Output of a DFT surrogate for real and hypothetical materials (not first-principles results)

Y2O3 (C2/c), (131) surface / ML-r2SCAN / predicted band gap energy at the crystal face: 4.23 eV
yttrium zirconium oxide (Y2Zr4O11) (Cm), (010) slab / ML-r2SCAN+U / predicted band gap energy at the crystal face: 3.74 eV
ScAsO3 (Pnma), (121) slab / ML-r2SCAN+rVV10 / predicted band gap energy at the crystal face: 3.07 eV
V2TbK2AgO8 (P-3m1), (01-12) slab / ML-r2SCAN (remark: 4f levels left out) / predicted band gap energy at the crystal face: 3.04 eV
MoPrO4Br (P-1), (010) slab / ML-r2SCAN (remark: 4f levels left out) / predicted band gap energy at the crystal face: 2.35 eV
strontium nickel lithium oxide (Sr3NiLiO6) (C2/c), (001) slab / ML-r2SCAN+U / predicted band gap energy at the crystal face: 0.55 eV
Cu2SiSe3 (Cc), (010) slab / ML-r2SCAN / predicted band gap energy at the crystal face: 0.52 eV
ZnIn2S4 (zinc thioindate) (P-3m1), (0001) slab / ML-r2SCAN+rVV10 / predicted band gap energy at the crystal face: 0.59 eV